Estimates for ideal, clean interfaces

CuPd (110) on ThO₂ (111) (fluorite type); estimated r²SCAN+rVV10 (remark: this method failed a lab check: a work of adhesion's change between two substrates); interfacial cleavage energy: 1.1 J m-2
Zn(0001) on NbN(110) (rock salt structure); estimated r²SCAN+rVV10 (remark: this method has passed no lab check, and failed one on pairs that react); interfacial cleavage energy: 2.2 J m-2
LaSF (001)/MgO (100) interface; estimated r²SCAN+rVV10; work of separation (WoS): 0.4 J m-2
Fm-3m Al(110) on P-1 Te3SeO8(001); estimated r²SCAN+rVV10 (remark: this method failed a lab check: work of separation); work of separation (WoS): 0.6 J m-2
Ag₃Sn (001)/SrTiO₃ (100) interface; estimated r²SCAN+rVV10 (remark: this method failed a lab check: work of separation); work of separation (WoS): 0.7 J m-2
Pm-3m CoGa(110) on Fm-3m PbF2(111); estimated r²SCAN+rVV10 (remark: this method failed a lab check: work of separation); work of separation (WoS): 0.7 J m-2
YPt₃ (110)/LuRh₂ (110) interface; estimated r²SCAN+rVV10; work of separation (WoS): 4.4 J m-2
P4/mmm MnPt(001) on C2/m Gd3BiO3(100); estimated r²SCAN+rVV10 (remark: this method failed a lab check: work of separation); work of separation (WoS): 2.3 J m-2
Ti₂GaN (0001)/Bi (011̄2) interface; estimated r²SCAN+rVV10; work of separation (WoS): 3.1 J m-2
P42/mnm CrO2(110) on I4/m Ba2CaWO6(110); estimated r²SCAN+rVV10 (remark: this method failed a lab check: work of separation); work of separation (WoS): 1.8 J m-2
V₂C (010)/TiC (100) interface; estimated r²SCAN+rVV10; work of separation (WoS): 3.5 J m-2
RbH (110)/NaBr (100) interface; estimated r²SCAN+rVV10; work of separation (WoS): 0.4 J m-2
CoPt (101)/Hf₅Ge₃ (0001) interface; estimated r²SCAN+rVV10; work of separation (WoS): 3.6 J m-2
Sc₅Ge₃ (101̄1)/TiGe₂ (111) interface; estimated r²SCAN+rVV10; work of separation (WoS): 2.3 J m-2
ZnSe₂ (110)/Zn₂SnO₄ (100) [spinel (110)] interface; estimated r²SCAN+rVV10; work of separation (WoS): 1.2 J m-2
Na (110) on Nb₂O₅ (110) (B-type pentoxide type); estimated r²SCAN+rVV10 (remark: this method failed a lab check: a work of adhesion's change between two substrates); interfacial cleavage energy: 1.4 J m-2